Surrogate-model predictions

GdSb (100) on WS2 (0001) by estimated r²SCAN+rVV10 (remark: this method failed a lab check: work of separation) → interface separation energy 0.88 J/m^2